Q: What does ML-HSE give for (TeF₃)(BF₄) in Pnma?
A: The estimated E_gap is 7.1 eV.